Estimates, from a fitted model

Per our discussion, ScCu(PSe3)2 has an ML-estimated band gap E_g of 1.53 eV. Per our discussion, AgSi2 has an ML-estimated band gap E_g of 0.91 eV. Per our discussion, Ni0.92Fe0.08O has an ML-estimated band gap E_g of 3.67 eV. Per our discussion, Gd0.9Tb0.1P has an ML-estimated highest zone-centre phonon frequency of 259 wavenumbers.